Estimates, from a fitted model

# ML-estimated room-temperature thermal conductivity [W/m·K]; ML-estimated Young's modulus [GPa]
CaNa₂Br₄: 1.11 25.7
GePt₂O₆: 24.5 268
Sc₀.₆₃Yb₁.₃₇Si₂O₇: 3.98 197
CdAsPd: 12.5 70
KYTe0.7W1.3O8: 2.29 105
TlCo₀.₄₆Lu₀.₅₄F₄: 1.00 58
GaBa₃Sb₃: 0.86 45.6
Cl₂F₁₆O₈Sn₉: 2.48 63
ordered Li₀.₅Na₁.₅O: 5.9 85
Na₈GeO₆: 2.91 67
Re0.2W0.8O3: 4.46 161
Zn₉Te₅Pb₆O₃₀: 1.57 115
Li0.92Ag0.08InSe2: 2.68 40.8
CdCr₂Te₄: 2.19 56
Pb₆Nd₂Rb₃K₆Br₂₇: 0.288 19.0
CsMo₆S₈: 2.42 68